crystal; theory; remark; result
Pbcn MgNb2O6(100) on R-3 La4Ti3O12(10-14); ML-r2SCAN+rVV10 with HSE06 band edges; -; VBO (MgNb2O6 relative to La4Ti3O12) -0.89 eV
film of Pt3Co on amorphous Al2O3, with 7 interfacial O atoms per nm²; ML-r²SCAN; "a learned potential made the glass; this method failed a lab check"; effective metal work function 6.46 eV